Estimates for ideal, clean interfaces

We ran ML-predicted r2SCAN+rVV10 on PtCoO$_2$(0001) with a hexagonal C(0001) overlayer and found that its work of separation is 1.44 J/m².

We ran ML-predicted r2SCAN+rVV10 on RbCaF$_3$(100) with a ZrSi$_2$(010) overlayer (remark: this method failed a lab check: work of separation) and found that its work of separation is 1.09 J/m².

We ran ML-predicted r2SCAN+rVV10 on NbP(103) with an Au(111) overlayer and found that its work of separation is 1.86 J/m².

We ran ML-predicted r2SCAN+rVV10 on P63/mmc RhTe(10-11) on R-3m RbTmO2(10-11) (remark: this method failed a lab check: work of separation) and found that its work of separation is 0.76 J/m².

When AlInN$_2$(010) [wurtzite (10-10)] with a CoSi$_2$(111) overlayer is calculated with ML-predicted r2SCAN+rVV10 (remark: this method failed a lab check: work of separation), the work of separation is 2.54 J/m².

When ThO$_2$(111) with an AgInSe$_2$(101) overlayer is calculated with ML-predicted r2SCAN+rVV10, the work of separation is 0.42 J/m².

When Fd-3m LaPt2(111) on P-4m2 AlGaAs2(100) [zincblende (110)] is calculated with ML-predicted r2SCAN+rVV10 (remark: this method failed a lab check: work of separation), the work of separation is 1.89 J/m².

When Nb$_3$Al$_2$C(100) with a Pt(111) overlayer is calculated with ML-predicted r2SCAN+rVV10, the work of separation is 4.91 J/m².